{"formula": "Sr2PbAlF9", "sg": "P-1", "xc": "ML-r2SCAN+rVV10", "remark": "without LO-TO splitting", "ω_max(Γ) [1/cm]": 608}
{"formula": "Rh8AgGa2TiZr8", "sg": "#139", "xc": "ML-DFT-r2SCAN", "remark": "without LO-TO splitting", "ω_max(Γ) [1/cm]": 253}
{"formula": "H2NaInF6", "sg": "#14", "xc": "ML-DFT-r2SCAN", "remark": "without LO-TO splitting", "ω_max(Γ) [1/cm]": 2454}
{"formula": "BeGeTeO6", "sg": "#149", "xc": "ML-DFT-r2SCAN", "remark": "without LO-TO splitting", "ω_max(Γ) [1/cm]": 819}
{"formula": "SnAgUNO8", "sg": "#132", "xc": "ML-DFT-r2SCAN", "remark": "without LO-TO splitting", "ω_max(Γ) [1/cm]": 1174}
{"formula": "LiLuB4Mo2O14", "sg": "R-3m", "xc": "ML-r2SCANh", "remark": "without LO-TO splitting", "ω_max(Γ) [1/cm]": 1372}
{"formula": "YMnInO5", "sg": "Cm", "xc": "ML-r2SCAN+U", "remark": "without LO-TO splitting", "ω_max(Γ) [1/cm]": 705}
{"formula": "La-Pd-Hg compound LaPdHg", "sg": "#8", "xc": "ML-DFT-r2SCAN", "remark": "without LO-TO splitting", "ω_max(Γ) [1/cm]": 144}
{"formula": "yttrium gallium bismuth oxide Y2Ga3BiO10", "sg": "#1", "xc": "ML-DFT-r2SCAN", "remark": "without LO-TO splitting", "ω_max(Γ) [1/cm]": 702}
{"formula": "CsKNaSb", "sg": "P-3m1", "xc": "ML-r2SCAN+rVV10", "remark": "without LO-TO splitting", "ω_max(Γ) [1/cm]": 148}
{"formula": "RuHgK2Br2Cl6", "sg": "#31", "xc": "ML-r2SCAN+rVV10", "remark": "without LO-TO splitting", "ω_max(Γ) [1/cm]": 340}
{"formula": "SnWO4", "sg": "I41md", "xc": "ML-r2SCAN+U", "remark": "without LO-TO splitting", "ω_max(Γ) [1/cm]": 812}
{"formula": "Bi2Al3Sr2CsO10", "sg": "#13", "xc": "ML-DFT-r2SCAN", "remark": "without LO-TO splitting", "ω_max(Γ) [1/cm]": 900}
{"formula": "copper beryllium gallium sulfide CuBe2GaS4", "sg": "#121", "xc": "ML-DFT-r2SCAN", "remark": "without LO-TO splitting", "ω_max(Γ) [1/cm]": 550}
{"formula": "Ba2(TeO4)F2", "sg": "C2/c", "xc": "ML-DFT-r2SCAN", "remark": "without LO-TO splitting", "ω_max(Γ) [1/cm]": 761}
{"formula": "TeO3 (tellurium trioxide)", "sg": "#161", "xc": "ML-DFT-r2SCAN", "remark": "without LO-TO splitting", "ω_max(Γ) [1/cm]": 862}